Machine-learning estimates:

We ran ML-HSE06 + spin-orbit coupling on In0.0625Ga0.9375As/AlAs0.6875Sb0.3125 on In0.375Al0.625As(001) (remark: this method failed a lab check) and found that its valence-band offset (In₀.₀₆₂₅Ga₀.₉₃₇₅As minus AlAs₀.₆₈₇₅Sb₀.₃₁₂₅) is 0.24 eV.

When the Si₀.₇₈₁₂₅Ge₀.₂₁₈₇₅–Si heterointerface, strained to Ge₀.₈₇₅Sn₀.₁₂₅ (001) is calculated with ML-HSE06 + spin-orbit coupling (remark: this method failed a lab check), the valence-band offset (Si₀.₇₈₁₂₅Ge₀.₂₁₈₇₅ minus Si) is 0.09 eV.

We ran ML-HSE06 + spin-orbit coupling on AlAs0.6875Sb0.3125/In0.5Al0.5As on InAs0.75P0.25(110) (remark: this method failed a lab check) and found that its valence-band offset (AlAs₀.₆₈₇₅Sb₀.₃₁₂₅ minus In₀.₅Al₀.₅As) is 0.15 eV.

We ran ML-HSE06 + spin-orbit coupling on the Al₀.₁₂₅Ga₀.₈₇₅As₀.₈₇₅Sb₀.₁₂₅–Si₀.₃₁₂₅Ge₀.₆₈₇₅ heterointerface, strained to Ge (110) (remark: this method failed a lab check) and found that its valence-band offset (Al₀.₁₂₅Ga₀.₈₇₅As₀.₈₇₅Sb₀.₁₂₅ minus Si₀.₃₁₂₅Ge₀.₆₈₇₅) is -0.23 eV.

We ran ML-HSE06 + spin-orbit coupling on the In₀.₆₈₇₅Ga₀.₃₁₂₅As₀.₂₅P₀.₇₅–In₀.₈₇₅Ga₀.₁₂₅P heterointerface, strained to GaSb (001) (remark: this method failed a lab check) and found that its valence-band offset (In₀.₆₈₇₅Ga₀.₃₁₂₅As₀.₂₅P₀.₇₅ minus In₀.₈₇₅Ga₀.₁₂₅P) is 0.14 eV.

We ran ML-HSE06 + spin-orbit coupling on the Si₀.₆₈₇₅Ge₀.₃₁₂₅–Sn heterointerface, strained to GaAs (110) (remark: this method failed a lab check) and found that its valence-band offset (Si₀.₆₈₇₅Ge₀.₃₁₂₅ minus Sn) is -0.65 eV.

We ran ML-HSE06 + spin-orbit coupling on Al0.125Ga0.875As/CdS on AlAs(001) (remark: this method failed a lab check) and found that its valence-band offset (Al₀.₁₂₅Ga₀.₈₇₅As minus CdS) is 1.30 eV.

When the Hg₀.₃₇₅Cd₀.₆₂₅S₀.₀₆₂₅Se₀.₉₃₇₅–In₀.₂₅Al₀.₆₂₅Ga₀.₁₂₅As₀.₃₁₂₅Sb₀.₆₈₇₅ heterointerface, strained to ZnTe (110) is calculated with ML-HSE06 + spin-orbit coupling (remark: this method failed a lab check), the valence-band offset (Hg₀.₃₇₅Cd₀.₆₂₅S₀.₀₆₂₅Se₀.₉₃₇₅ minus In₀.₂₅Al₀.₆₂₅Ga₀.₁₂₅As₀.₃₁₂₅Sb₀.₆₈₇₅) is -0.81 eV.

We ran ML-HSE06 + spin-orbit coupling on the AlAs₀.₃₇₅P₀.₆₂₅–Al₀.₃₇₅Ga₀.₆₂₅As₀.₁₈₇₅P₀.₈₁₂₅ heterointerface, strained to GaAs (110) (remark: this method failed a lab check) and found that its valence-band offset (AlAs₀.₃₇₅P₀.₆₂₅ minus Al₀.₃₇₅Ga₀.₆₂₅As₀.₁₈₇₅P₀.₈₁₂₅) is -0.30 eV.

When the AlAs₀.₄₃₇₅P₀.₅₆₂₅–InP heterointerface, strained to Zn₀.₆₂₅Cd₀.₃₇₅Se (001) is calculated with ML-HSE06 + spin-orbit coupling (remark: this method failed a lab check), the valence-band offset (AlAs₀.₄₃₇₅P₀.₅₆₂₅ minus InP) is -0.16 eV.

When the Zn₀.₆₂₅Mg₀.₃₇₅S₀.₉₃₇₅Te₀.₀₆₂₅–In₀.₃₁₂₅Al₀.₆₈₇₅As₀.₉₃₇₅Sb₀.₀₆₂₅ heterointerface, strained to In₀.₁₈₇₅Al₀.₀₆₂₅Ga₀.₇₅As (001) is calculated with ML-HSE06 + spin-orbit coupling (remark: this method failed a lab check), the valence-band offset (Zn₀.₆₂₅Mg₀.₃₇₅S₀.₉₃₇₅Te₀.₀₆₂₅ minus In₀.₃₁₂₅Al₀.₆₈₇₅As₀.₉₃₇₅Sb₀.₀₆₂₅) is -1.17 eV.

We ran ML-HSE06 + spin-orbit coupling on the In₀.₃₇₅Al₀.₂₅Ga₀.₃₇₅As₀.₁₈₇₅Sb₀.₈₁₂₅–AlP heterointerface, strained to GaSb (001) (remark: this method failed a lab check) and found that its valence-band offset (In₀.₃₇₅Al₀.₂₅Ga₀.₃₇₅As₀.₁₈₇₅Sb₀.₈₁₂₅ minus AlP) is 0.88 eV.

When the GaP₀.₃₇₅Sb₀.₆₂₅–In₀.₆₈₇₅Al₀.₃₁₂₅As₀.₂₅P₀.₇₅ heterointerface, strained to InP (001) is calculated with ML-HSE06 + spin-orbit coupling (remark: this method failed a lab check), the valence-band offset (GaP₀.₃₇₅Sb₀.₆₂₅ minus In₀.₆₈₇₅Al₀.₃₁₂₅As₀.₂₅P₀.₇₅) is 0.80 eV.

We ran ML-HSE06 + spin-orbit coupling on the Al₀.₄₃₇₅Ga₀.₅₆₂₅As–In₀.₁₂₅Al₀.₃₁₂₅Ga₀.₅₆₂₅P heterointerface, strained to GaAs (001) (remark: this method failed a lab check) and found that its valence-band offset (Al₀.₄₃₇₅Ga₀.₅₆₂₅As minus In₀.₁₂₅Al₀.₃₁₂₅Ga₀.₅₆₂₅P) is 0.28 eV.

When In0.125Al0.625Ga0.25N/In0.125Al0.875N on AlN(0001) is calculated with ML-HSE06 + spin-orbit coupling (remark: this method failed a lab check), the valence-band offset (In₀.₁₂₅Al₀.₆₂₅Ga₀.₂₅N minus In₀.₁₂₅Al₀.₈₇₅N) is 0.21 eV.

We ran ML-HSE06 + spin-orbit coupling on the In₀.₁₈₇₅Al₀.₁₂₅Ga₀.₆₈₇₅Sb–Al₀.₈₇₅Ga₀.₁₂₅As₀.₂₅Sb₀.₇₅ heterointerface, strained to GaSb (001) (remark: this method failed a lab check) and found that its valence-band offset (In₀.₁₈₇₅Al₀.₁₂₅Ga₀.₆₈₇₅Sb minus Al₀.₈₇₅Ga₀.₁₂₅As₀.₂₅Sb₀.₇₅) is 0.48 eV.